Estimated by a model fitted to DFT

With ML-estimated r2SCAN+rVV10, we obtain for tetragonal thulium oxyiodide (001) on rhombohedral magnesium cyanamide (11-20) a work of separation W_sep of 0.25 J/m².

Calculations on anti-ThCr2Si2-type Gd2BiO2(001) on rhombohedral strontium cyanamide (11-20) with ML-estimated r2SCAN+rVV10 (remark: this method failed a lab check: work of separation) yield a work of separation W_sep of 1.43 J/m².

Calculations on hexagonal tungsten diboride (10-12) on tetragonal PdHg(101) with ML-estimated r2SCAN+rVV10 yield a work of separation W_sep of 2.63 J/m².

Calculations on tetragonal titanium trialuminide (101) on L12 ScRh3(111) with ML-estimated r2SCAN+rVV10 yield a work of separation W_sep of 4.2 J/m².

Calculations on orthorhombic iron monoboride (110) on cubic scandium antimonide (100) with ML-estimated r2SCAN+rVV10 yield a work of separation W_sep of 1.96 J/m².

With ML-estimated r2SCAN+rVV10, we obtain for Pnnm CuSe2(010) on Pm-3m FeRh(110) a work of separation W_sep of 2.53 J/m².

With ML-estimated r2SCAN+rVV10, we obtain for a titanium aluminide (101) coating on TiSi-terminated pentatitanium trisilicide (10−11) (remark: this method has passed no lab check, and failed one on pairs that react) a work of separation W_sep of 3.19 J/m².

Calculations on tetragonal Nb4O5(201) on tetragonal bismuth oxytelluride (101) with ML-estimated r2SCAN+rVV10 (remark: this method failed a lab check: work of separation) yield a work of separation W_sep of 1.18 J/m².